# Properties predicted by machine learning for known or invented materials

At the ML-r2SCAN with HSE06's shift level, amorphous Si90Ge6W4 oxide (remark: a learned potential made the glass; this method failed a lab check) shows a predicted Tauc gap of 6.04 eV.